Rough figures, taken from calculations and perturbed at random

Calculations on the P-on-Si substitution as a nearest neighbour of a vacant O site in α-quartz SiO2 with approximate HSE06 (remark: the host may rearrange around P_Si–v_O(+2)) yield a defect-pair binding energy for P_Si(+1) + v_O(+1) → P_Si–v_O(+2) of -0.42 eV.

With approximate HSE06, we obtain for Na on Zn's site next to a vacancy of S in zinc-blende ZnS (F-43m) a ε(+1/-1) above the valence band maximum of 1.5 eV.

Calculations on interstitial H next to interstitial H in ZrSiO4 (I41/amd) with approximate HSE06 yield a transition level above valence band (0/-2) of 5.88 eV.

With approximate HSE06, we obtain for O on the As sublattice directly beside substitutional Sn on the Ga site in zinc-blende GaAs a binding energy (positive if they attract) (O_As(+1) + Sn_Ga(+1) → O_As–Sn_Ga(+2)) of -0.22 eV.

Calculations on the first-neighbour pair formed by Zr occupying one In site and Zn on the In sublattice in bixbyite In2O3 with approximate HSE06 (remark: the host may rearrange around Zn_In(+1)) yield a pair binding energy for a Fermi level at the host's own trapped hole's level of -0.28 eV.

Calculations on the Al monovacancy paired with Ga substituting for Al at nearest-neighbour distance in w-AlN with approximate HSE06 (remark: Ga_Al–v_Al can rearrange into a lower defect; v_Al can rearrange into a lower defect) yield a E_B (neutral) of -0.35 eV.

Calculations on the Sn interstitial in charge state +2 in Si3N4 (P63/m) (β-phase) with approximate r2SCAN yield a migration enthalpy (along [0 0 1]) of 0.28 eV.

With approximate HSE06, we obtain for calcium at an yttrium site in cubic Y2O3 (Ia-3) a 0/-1 ionization level above the VBM of 0.82 eV.

With approximate HSE06, we obtain for the P-on-Ge substitution paired with the Si monovacancy at nearest-neighbour distance in zinc-blende SiGe (an ordered alloy) (remark: at or just beyond a band edge in HSE06) a ε(-2/-3) − E_V of 0.95 eV.

With approximate HSE06, we obtain for Li on Mg's site next to interstitial H in rock-salt MgO a pair binding energy (Li_Mg(-1) + H_i(-1) → Li_Mg–H_i(-2)) of -0.29 eV.

Calculations on a nearest-neighbor pair of substitutional Ga on the Sn sublattice and Ga substituting for Sn in tetragonal SnO with approximate HSE06 yield a binding energy of the pair in charge state 0 of 0.71 eV.

With approximate HSE06, we obtain for one Nb atom in place of a host Ti atom immediately neighbouring the F-on-O substitution in rutile TiO2 (remark: sensitive to the host's soft mode) a +1/0 level relative to the VBM of 3.72 eV.